Crystal & Symmetry & Case & Theory & Remark & Result \\
\hline
KNa3LiCe3S8 & R3m & - & ML-r2SCAN+rVV10 & - & mean linear thermal expansion at 300 K 20.9 ppm/K \\
Mn & P4_132 & dilute-limit Cr incorporation & ML-r²SCAN & - & heat of solution from its element 0.08 eV \\
Cr12AgAs3 & P4/mmm & - & ML-r²SCAN & - & plasma frequency 2.20 eV \\
B8Pd2Pt & C2/m & - & ML-r²SCAN & - & formation energy -0.03 eV/atom \\
NiMo2O7 & P2_1 & N replacing O & ML-HSE06 & further charges may be stable & transition level above valence band (0/-1) 1.92 eV \\
LuRhSb (101) surface & Pnma & - & an ML model of the study of adsorption in HSE06+D4 (starting from r2SCAN's structures) & - & adsorption energy of H by HSE06+D4 -0.81 eV \\
YRh2PtB & P4/mmm & - & ML-r²SCAN & - & plasma frequency 1.73 eV \\
Ni(111) on WSi-ended W5Si3(110) (W5Si3 structure) & - & - & ML-r2SCAN+rVV10 & this method failed a lab check & work of separation 4.81 J/m² \\
W & - & dilute-limit Mg incorporation & ML-r²SCAN & - & heat of solution from its element 1.34 eV \\
RbGaCr2O8 & C2/m & Mg on Ga's site & ML-DD-RSH-CAM & further charges may be stable & transition level above valence band (0/-1) 2.06 eV \\
Li2SrNb2O7 & I4/mmm & - & ML-r²SCAN & - & electronic permittivity 4.66 \\
MgNi2Pd6Rh2 & Im-3m & - & ML-r²SCAN & - & shear modulus 67 GPa \\
SnGeF6 & C2/m & (10-1) surface, from the bulk band edges & ML-HSE06 & - & ionization energy 8.54 eV \\
Ga9SiGe2 (201) surface & C2/m & - & ML-r²SCAN & - & surface energy 0.61 J/m2 \\
Mg8Hg3SeS12 (-314) surface & P1 & - & ML-r²SCAN & - & surface energy 0.46 J/m2 \\
Fe5Mo & P-3m1 & (01-12) surface & ML-r2SCAN+rVV10 & - & work function 4.58 eV \\
rhombohedral NaHoS2(10-14) on a rhombohedral LaAlO3(10-14) substrate & - & - & ML-r2SCAN+rVV10 with HSE06 band edges & 4f levels left out & valence offset (film less substrate) 1.93 eV \\
1L SnS2 in contact with Ni(100) & - & - & ML-r2SCAN+rVV10 & - & unrelaxed work of separation 5.74 J/m² \\
La2ScSbO7 & C2/c & - & ML-r²SCAN & - & mean electron effective mass 0.73 m_e \\
BaAu6Si2 & P4/mmm & - & ML-r²SCAN & - & shear modulus 23.8 GPa \\
Ti5Te6Gd2 & C2/m & - & ML-r2SCAN+rVV10 & - & estimated band gap 0.00 eV \\
Sn4GeS6 & Cc & at 300 K & ML-r2SCAN+rVV10 & - & isotopically pure lattice thermal conductivity 0.65 W/(m K) \\
Hf4Zr4Bi4Mo3C3 & I-4m2 & - & ML-r²SCAN & - & formation energy -0.52 eV/atom \\
Zr3BiC2 (10-10) surface & P6_3/mmc & - & ML-r²SCAN & - & surface energy 1.55 J/m2 \\
Ca3LaScN4 & C2/c & - & ML-r²SCAN & - & formation energy -1.28 eV/atom \\
amorphous germanium-tellurium-selenium-sulfur (16 at.% Ge, 16 at.% Te, 46 at.% Se and 22 at.% S) & - & - & ML-r²SCAN & a learned potential made the glass & static dielectric constant 10.0 \\
a-Zn0.6Hf0.4O1.4/GaN interface & - & - & ML-r2SCAN with hybrid band edges & a learned potential made the glass; this method failed a lab check & electron barrier 0.65 eV \\
SrAlIn2P4Au2 & Cmmm & - & ML-r²SCAN & - & bulk modulus 71 GPa \\
Cd4Hg2Te3Se3 & R-3 & - & ML-HSE06 & - & estimated band gap 0.83 eV \\
Na6SnCl8 (311) surface & Fm-3m & - & ML-r2SCAN+rVV10 & - & ionization energy 5.45 eV \\
a-Sn0.9Al0.1O1.95/GaN interface & - & - & ML-r2SCAN with hybrid band edges & a learned potential made the glass; this method failed a lab check & electron barrier -1.05 eV \\
Mg3AlSb3 & Pnma & - & ML-r2SCAN+rVV10 & - & mean lattice thermal conductivity with one isotope of each element at 300 K by the Boltzmann equation in r2SCAN 1.23 W/(m K) \\